# Properties predicted by machine learning for materials that may not exist (not first-principles results)

compound & space group & functional & maximum local moment m_max [Bohr magnetons] \\
\hline
ReCoGa6Si8O28 & P1, #1 & ML-r²SCAN & 2.45 \\